Surrogate-model predictions

Im-3m Mo(110)/Pm-3m ErMg(110)
functional: ML-predicted r2SCAN+rVV10
interface separation energy: 3.3 J/m²

Pm-3n V3Sn(111) on P63mc PbI2(0001) [4H polytype]
functional: ML-predicted r2SCAN+rVV10
remark: this method failed a lab check: work of separation
interface separation energy: 0.87 J/m²

Pb(001) bonded to layered boron nitride-structured BN(0001)
functional: ML-predicted r2SCAN+rVV10
remark: this method failed its lab check
work of interfacial separation per unit area: 0.3 J/m²

R-3m Y2C(10-14)/Cmcm ScGe2(001)
functional: ML-predicted r2SCAN+rVV10
interface separation energy: 2.01 J/m²

Fm-3m Xe(110)/Fm-3m KBr(100)
functional: ML-predicted r2SCAN+rVV10
interface separation energy: 0.11 J/m²

Fd-3m YIr2(110)/R-3m RbLaS2(10-14)
functional: ML-predicted r2SCAN+rVV10
remark: this method failed a lab check: work of separation
interface separation energy: 1.6 J/m²

R-3 La4Ti3O12(01-12)/P42/mnm MgSb2O6(001)
functional: ML-predicted r2SCAN+rVV10
interface separation energy: 1.82 J/m²

Fm-3m Cu(110) on P-6m2 MoC(10-11)
functional: ML-predicted r2SCAN+rVV10
interface separation energy: 3.11 J/m²

Pm-3m FeNi3(111)/P63/mmc MoSe2(0001)
functional: ML-predicted r2SCAN+rVV10
remark: this method failed a lab check: work of separation
interface separation energy: 1.3 J/m²

P63/m Ti3Se4(10-10)/Fm-3m RbI(110)
functional: ML-predicted r2SCAN+rVV10
remark: this method failed a lab check: work of separation
interface separation energy: 0.44 J/m²

P63mc GaN(10-10)/Pnma SrCaSn(100)
functional: ML-predicted r2SCAN+rVV10
interface separation energy: 1.61 J/m²

P63/mmc AlTi4N3(0001)/Cmcm YGe3(001)
functional: ML-predicted r2SCAN+rVV10
interface separation energy: 3.52 J/m²

In(101) bonded to Sc2O3(110)
functional: ML-predicted r2SCAN+rVV10
remark: this method failed a lab check: a work of adhesion's change between two substrates
work of interfacial separation per unit area: 0.76 J/m²

P63/mmc Zr3Al3C5(0001)/P-3m1 Nd2O2Se(0001)
functional: ML-predicted r2SCAN+rVV10
remark: this method failed a lab check: work of separation
interface separation energy: 1.62 J/m²

Imm2 Cu2GeTe3(121)/P63/mmc Nb2GaC(0001)
functional: ML-predicted r2SCAN+rVV10
interface separation energy: 3.08 J/m²

P63/mmc Mg(10-10)/Fd-3m PrMg2(100)
functional: ML-predicted r2SCAN+rVV10
interface separation energy: 1.56 J/m²

P4/nmm PrSF(001)/I41/amd TiO2(112)
functional: ML-predicted r2SCAN+rVV10
interface separation energy: 1.07 J/m²

Cu3Au(111) bonded to Li2SiO3(100)
functional: ML-predicted r2SCAN+rVV10
remark: this method failed a lab check: a work of adhesion's change between two substrates
work of interfacial separation per unit area: 0.56 J/m²

Immm V3B4(001)/P63/mmc LaSeF(10-14)
functional: ML-predicted r2SCAN+rVV10
remark: this method failed a lab check: work of separation
interface separation energy: 1.64 J/m²

Cmcm ZrTe5(010) on Pm-3m LiTl(100)
functional: ML-predicted r2SCAN+rVV10
interface separation energy: 1.16 J/m²

Fm-3m TaC(100)/F-43m BP(100)
functional: ML-predicted r2SCAN+rVV10
remark: this method failed a lab check: work of separation
interface separation energy: 3.07 J/m²

P63/mmc Hf3Al3C5(0001) on P63/mmc Li3As(0001)
functional: ML-predicted r2SCAN+rVV10
remark: this method failed a lab check: work of separation
interface separation energy: 1.09 J/m²

Pm-3n V3Si(111) on Pm-3m Po(100)
functional: ML-predicted r2SCAN+rVV10
interface separation energy: 2.88 J/m²

P-6m2 WC(11-20) on I41md NbP(001)
functional: ML-predicted r2SCAN+rVV10
interface separation energy: 4.57 J/m²

Pbcn W2C(111)/P-6m2 ZrTe(10-10)
functional: ML-predicted r2SCAN+rVV10
interface separation energy: 1.73 J/m²

Cmcm CaTi2O4(001)/I4/mmm In(101)
functional: ML-predicted r2SCAN+rVV10
interface separation energy: 1.27 J/m²

Fm-3m Co2FeGa(100)/Fm-3m Ag(100)
functional: ML-predicted r2SCAN+rVV10
interface separation energy: 3.38 J/m²

Al(001) bonded to Ti2N(101)
functional: ML-predicted r2SCAN+rVV10
remark: this method has passed no lab check, and failed one on pairs that react
work of interfacial separation per unit area: 2.93 J/m²

P-6m2 ZrTe(10-10)/I-4 Cu2ZnSnS4(001)
functional: ML-predicted r2SCAN+rVV10
remark: this method failed a lab check: work of separation
interface separation energy: 0.63 J/m²

I4/mcm Cr5B3(101)/Cmc21 SrBi2Ta2O9(100)
functional: ML-predicted r2SCAN+rVV10
remark: this method failed a lab check: work of separation
interface separation energy: 3.4 J/m²

Fd-3m MgCu2(110)/Pm-3m Ni3Si(110)
functional: ML-predicted r2SCAN+rVV10
interface separation energy: 4.3 J/m²

P-3m1 Sm2O2S(01-11)/F-43m BP(110)
functional: ML-predicted r2SCAN+rVV10
interface separation energy: 0.91 J/m²